All results below come from a machine-learned surrogate that estimates what the named method would give; none is a calculation or measurement. Some random noise has been added.

Checked the surrogate r2SCAN segregation energy (dopant energy at the best interface site minus that inside the semiconductor) for a single N interstitial at the interface of silicon(110) with an overlayer of Er3Si5 (AlB2 type with ordered vacancies) (remark: an idealized interface) and got -2.6 eV.
Within surrogate r2SCAN, the segregation energy (best interface site versus semiconductor bulk, negative values favour pile-up) for the Sc interstitial at the interface between zirconium and silicon(111) (remark: an idealized interface) comes to -2.5 eV.
Within surrogate r2SCAN, the segregation energy for an interstitial Mn atom at the plane of contact between platinum and silicon(111) (remark: an idealized interface) comes to about -1.6 eV.
In surrogate r2SCAN, the dopant segregation energy (best interface site relative to the semiconductor interior, negative if the interface is preferred) associated with erbium (hcp) on silicon(111) with the Hf interstitial at the interface (remark: an idealized interface) is -1.0 eV.
Method: surrogate r2SCAN; property: segregation energy per dopant atom; structure: an interface between cobalt monosilicide and SiGe(001) containing Te occupying one Si site (remark: an idealized interface); value: -1.6 eV.
The table lists the surrogate r2SCAN segregation energy (final minus initial energy as the dopant leaves the semiconductor interior for the best interface site) for C substituting for Si at the Au2Ga/silicon(110) interface (remark: an idealized interface) as -0.5 eV.
The interface segregation energy that surrogate r2SCAN assigns to one Au atom in an interstitial position at an interface site in the erbium monosilicide/SiGe(001) stack (remark: an idealized interface) is -3.56 eV.
At the surrogate r2SCAN level, the segregation energy (energy change on moving the dopant from inside the semiconductor to its most stable interface site) for N on the Si sublattice located at the SiGe(110)/V3Ge boundary (remark: an idealized interface) is -2.7 eV.
Estimated segregation energy (final minus initial energy as the dopant leaves the semiconductor interior for the best interface site) for the Mo3Ge/SiGe(110) interface with the Ga-on-Si substitution (remark: an idealized interface) (surrogate r2SCAN): -0.3 eV.
Modelling a single Co interstitial at the plane of contact between gold (fcc) and germanium(110) (remark: an idealized interface) with surrogate r2SCAN, one finds that the interfacial segregation energy (energy at the preferred interface site, taking the semiconductor interior as zero) is -1.16 eV.
If surrogate r2SCAN is used for one Au atom in an interstitial position where V3Ge meets silicon(110) (remark: an idealized interface), the resulting interfacial dopant segregation energy is about -2.89 eV.
The predicted segregation energy per dopant atom for the S_Si substitutional defect at the silicon(111) face beneath a layer of Y3Ge5 (AlB2 type with ordered vacancies) (remark: an idealized interface), using surrogate r2SCAN, is -1.28 eV.
For a single Te atom replacing Ge located at the germanium(001)/Y3Si5 (AlB2 type with ordered vacancies) boundary (remark: an idealized interface), the surrogate r2SCAN minimum segregation energy (interface minus semiconductor interior, at the most favourable site) is -4.0 eV.
For a substitutional Mg atom at the interface between ScNiSi (relaxed from COD 1523283) and silicon(001) (remark: an idealized interface), the surrogate r2SCAN segregation energy is -2.9 eV.
Note that the surrogate r2SCAN best-site segregation energy (interface minus semiconductor interior) for the Na_i defect sitting between the YRh2 film and the silicon(001) surface (remark: an idealized interface) is -1.3 eV.
Our surrogate r2SCAN estimate of the best-site segregation energy for the Nb0.9Ti0.1O2.45/SiGe(001) interface with the F interstitial (remark: an idealized interface; a learned potential made the glass) is about -1.28 eV.
